A fitted model's guesses for known or invented materials (not calculations)

Calculations on K2SbMo3AuS15 in P-3m1, #164 with ML-HSE06 hybrid DFT yield a predicted band gap of 1.81 eV. With ML-r²SCAN+rVV10 with HSE06 band edges, we obtain for a NiSi2(110) contact to 1L InSe (remark: this method failed a lab check) an electron barrier of 0.52 eV.